crystal; symmetry; theory; ε(0)
La4Sm2Er3N9; P-3m1, No. 164; ML-r2SCAN; 133